| Compound | Space group | Case | Method | Remark | Result |
|---|---|---|---|---|---|
| amorphous indium-germanium-selenium (20 at.% In, 13 at.% Ge and 67 at.% Se) | - | - | ML-r2SCAN | a learned potential made the glass | static dielectric constant 13.7 |
| amorphous Si18.8Al10.3Ta5.1O65.8 | - | - | an ML model of a learned potential | - | density 3.10 g/cm³ |
| K₂Pb(SO₄)₂ | R3̄m | Tb-on-Pb substitution | ML-HSE06 | further charges may be stable; 4f levels left out | transition level above valence band (+1/0) 4.76 eV |
| triclinic C12H11ClN4O2(121) | #2 | - | ML-r2SCAN+rVV10 | - | surface energy 0.15 J/m² |
| cubic manganese tin selenide (MnSnSe4) | #221 | - | ML-r2SCAN+rVV10 | - | formation energy -0.41 eV per atom |
| Sr2AgMoO6 | P21/c | - | ML-r2SCAN | - | shear modulus 42.6 GPa |
| monoclinic sodium silver bismuth sulfide (Na3AgBi4S8) | #11 | - | ML-r2SCAN | - | electron effective mass 0.34 electron masses |
| Pt2CuIn | P4/mmm | - | ML-r2SCAN | - | bulk modulus 191 GPa |
| orthorhombic Au3BaKPb4S7 | #57 | temperature: 300 | ML-r2SCAN | - | mean lattice thermal conductivity with one isotope of each element at 300 K by the Boltzmann equation in r2SCAN 0.62 W/(m K) |
| orthorhombic AsPSiZn | #24 | O_As | ML-DD-RSH-CAM | further charges may be stable | transition level above valence band (0/-1) 1.20 eV |
| orthorhombic zirconium iridium boride (ZrIrB4) | #55 | (211) face | ML-r2SCAN | - | surface energy 1.91 J/m² |
| monolayer GaSe on TiC(100) | - | - | ML-r2SCAN+rVV10 with HSE06 band edges | this method failed a lab check | electron barrier 1.04 eV |
| monolayer HfSe2 on HfTe2 | - | - | ML-r2SCAN+rVV10 | - | unrelaxed work of separation 0.23 J/m² |
| amorphous Si26.9Ta5.5O67.6 | - | - | ML-r2SCAN | a learned potential made the glass | predicted gap with tail states 4.41 eV |
| triclinic Ag2HfO7Si2 | #2 | Sc_Hf | ML-HSE06 | further charges may be stable | transition level above valence band (0/-1) 0.73 eV |
| tetragonal La-Fe-Zn compound La3Fe4Zn | #139 | - | ML-r2SCAN | - | plasma frequency 2.50 eV |
| tetragonal Cl4O2OsRb2 | #139 | - | ML-r2SCAN0 | - | electronic permittivity 2.69 |
| film of VNi3 on zinc sulfide (110) | - | - | ML-r2SCAN | - | interface energy 1.28 J/m² |
| monoclinic strontium lanthanum bismuth sulfide (SrLaBi2S6) | #14 | - | ML-r2SCAN+rVV10 | - | predicted band gap 0.85 eV |
| Cu3Au(111) on HfO2(210) (polar orthorhombic hafnia structure) | - | - | ML-r2SCAN+rVV10 | this method failed a lab check | work of separation 1.10 J/m² |
| monoclinic BCs4GaNa2P4 | #9 | Na_P, in the growth that favours it most | ML-r2SCAN+rVV10 with HSE06 band edges | further charges may be stable | formation energy with Fermi level in mid gap 2.01 eV |
| AlGaN (Al content 62.5%)/MgZnO (Mg content 18.75%) heterojunction on AlN(10−10) | - | - | ML-HSE06 with spin–orbit coupling | this method failed a lab check | hole barrier from the first layer into the second -0.46 eV |
| rhombohedral Ca-Rh-Ga compound Ca8Rh2Ga | #148 | - | ML-r2SCAN | - | plasma frequency 2.18 eV |
| Ca19Zn14Cu7As7P17 | P63mc | - | ML-r2SCANh | - | formation energy -1.03 eV per atom |